Crystal  Symmetry  Case  Method  Remark  Transition level above valence band (+1/0) [eV]
rhombohedral YOCl  -  vacant oxygen site  ML-DD-RSH-CAM  further charges may be stable  5.11
Ga2O3  No. 12  tin dopant on a gallium site  ML-HSE  further charges may be stable  4.20
BiI3  No. 162  titanium dopant on a bismuth site  ML-r2SCAN+rVV10 with HSE06 band edges  further charges may be stable  1.15
CaBi2O4  No. 15  samarium dopant on a calcium site  ML-r2SCAN with HSE06 band edges  further charges may be stable; 4f levels left out  3.41
SrAl2O(LaO3)2  R32  N on O's site  ML-DD-RSH-CAM  further charges may be stable  2.63
C12H19NO7  No. 4  chlorine dopant on an oxygen site  ML-r2SCAN with HSE06 band edges  further charges may be stable  2.76
Si4H6N7NaS2  No. 14  vacant hydrogen site  ML-HSE  further charges may be stable  0.99
AcCl3  No. 176  dysprosium dopant on an actinium site  ML-r2SCAN+rVV10 with HSE06 band edges  further charges may be stable; 4f levels left out  0.95
TbSF  No. 129  chlorine dopant on a sulfur site  ML-HSE  further charges may be stable; 4f levels left out  2.15
AgAlO2  Pna21  Ge on Al's site  ML-r2SCAN with HSE06 band edges  further charges may be stable  2.38
Cd3SeSO  No. 57  bromine dopant on a selenium site  ML-HSE  further charges may be stable  1.34
Sn6Si5  R-3c  Nb on Si's site  ML-HSE  further charges may be stable  0.14
ZnGeP2  No. 122  hafnium dopant on a zinc site  ML-HSE  further charges may be stable  1.45
Er4Si2O7Te3  No. 141  niobium dopant on an erbium site  ML-r2SCAN with HSE06 band edges  further charges may be stable; 4f levels left out  0.76
γ-LiBO2  -  fluorine dopant on an oxygen site  ML-r2SCAN with HSE06 band edges  further charges may be stable  6.84
CdGaPS  No. 160  phosphorus antisite on the sulfur site  ML-HSE  further charges may be stable  0.08